Estimates for ideal, clean interfaces

monoclinic TaTe2(20-1)/hexagonal CuS(0001) junction by estimated r²SCAN+rVV10 → work of separation (WoS) 0.94 J/m2
bct In(101)/tetragonal V3B2(201) junction by estimated r²SCAN+rVV10 → work of separation (WoS) 2.37 J/m2
NaCl-type HoAs(100)/hexagonal Re(0001) junction by estimated r²SCAN+rVV10 → work of separation (WoS) 2.5 J/m2
Pnma SnSe(100) on R-3m RbTbSe2(10-14) by estimated r²SCAN+rVV10 → work of separation (WoS) 0.5 J/m2
tetragonal VNi3(112)/rhombohedral RbSmO2(10-14) junction by estimated r²SCAN+rVV10 (remark: this method failed a lab check: work of separation) → work of separation (WoS) 1.29 J/m2
rutile-type RuO2(110)/rhombohedral TlSbTe2(0001) junction by estimated r²SCAN+rVV10 (remark: this method failed a lab check: work of separation) → work of separation (WoS) 0.58 J/m2
P4/mmm CoPt(101) on R-3c LaCuO3(11-20) by estimated r²SCAN+rVV10 → work of separation (WoS) 2.31 J/m2
Fd-3m LiGa(110) on Pm-3m LaAlO3(110) by estimated r²SCAN+rVV10 (remark: this method failed a lab check: work of separation) → work of separation (WoS) 1.25 J/m2
cubic Li2Se(110)/tetragonal MgSiAs2(101) junction by estimated r²SCAN+rVV10 → work of separation (WoS) 0.64 J/m2
hexagonal Zr(0001)/hexagonal BeO(11-20) junction by estimated r²SCAN+rVV10 (remark: this method failed a lab check: work of separation) → work of separation (WoS) 1.21 J/m2
R-3m RbLuSe2(11-20) on I4/mmm Th2N2Te(103) by estimated r²SCAN+rVV10 → work of separation (WoS) 0.75 J/m2
tetragonal Y2BiO2(103)/tetragonal PdHg(110) junction by estimated r²SCAN+rVV10 → work of separation (WoS) 1.15 J/m2
cubic MgAu(100)/cubic MgTe2(100) junction by estimated r²SCAN+rVV10 (remark: this method failed a lab check: work of separation) → work of separation (WoS) 1.74 J/m2
B2 NdZn(110)/tetragonal PbTiO3(210) junction by estimated r²SCAN+rVV10 (remark: this method failed a lab check: work of separation) → work of separation (WoS) 2.2 J/m2
hexagonal CrSi2(10-10)/cubic ScPdSb(100) junction by estimated r²SCAN+rVV10 → work of separation (WoS) 2.74 J/m2
α-Ta(100)/B1 NaI(100) junction by estimated r²SCAN+rVV10 (remark: this method failed a lab check: work of separation) → work of separation (WoS) 0.47 J/m2
Ca(001)/Si-terminated W5Si3(110) by estimated r²SCAN+rVV10 (remark: this method has passed no lab check, and failed one on pairs that react) → interfacial cleavage energy 2.2 J/m2
tetragonal TaRu(101)/rhombohedral BiAlO3(11-20) junction by estimated r²SCAN+rVV10 (remark: this method failed a lab check: work of separation) → work of separation (WoS) 3.67 J/m2
tetragonal Ba4Sb2O(101)/hexagonal WS2(0001) junction by estimated r²SCAN+rVV10 → work of separation (WoS) 0.44 J/m2
trigonal SiTe2(0001)/trigonal MgBe2N2(0001) junction by estimated r²SCAN+rVV10 (remark: this method failed a lab check: work of separation) → work of separation (WoS) 0.36 J/m2
tetragonal Pt2Si(100)/cubic Laves phase ZrW2(100) junction by estimated r²SCAN+rVV10 → work of separation (WoS) 4.62 J/m2
hexagonal Ti2GaC(10-10)/cubic TiIr3(110) junction by estimated r²SCAN+rVV10 → work of separation (WoS) 3.38 J/m2
P63/mmc Os(0001) on Pm-3m BaNbO3(111) by estimated r²SCAN+rVV10 → work of separation (WoS) 3.62 J/m2
tetragonal TaRu(110)/cubic GeTe(100) junction by estimated r²SCAN+rVV10 (remark: this method failed a lab check: work of separation) → work of separation (WoS) 2.51 J/m2